Sr5Ir2O9 (P321) by ML-r2SCAN -> ε_s 15.0
H22C12N10O3 (Pmn21) by ML-r2SCAN -> ε_s 3.91
Ag4P3C12N12F9 (Pmm2) by ML-r2SCAN+rVV10 -> ε_s 4.23
Ba6ZrS8 (Fm-3m) by ML-r2SCAN and r2SCAN+rVV10 -> ε_s 12.9
Cs2PtF6 (Fm-3m) by ML-r2SCAN+U and HSE06 -> ε_s 4.48
SrIrN3 (C2/m) by ML-r2SCAN and HSE06 -> ε_s 12.5
Sr2Ni(PO4)2 (C2/m) by ML-r2SCAN and HSE06 -> ε_s 7.8
RaAg2S2 (I41/amd) by ML-r2SCAN and r2SCAN+rVV10 -> ε_s 10.8
NiTa2O6 (Cm) by ML-r2SCAN+U and HSE06 -> ε_s 35.0
Ra2MnF6 (P-3m1) by ML-r2SCAN0 -> ε_s 11.6
Na2CoO4 (C2/m) by ML-HSE06 -> ε_s 8.7
Li4Sc3Zr7Ir8Au3Ge6Sb4 (Cm) by ML-r2SCAN -> ε_s 25.5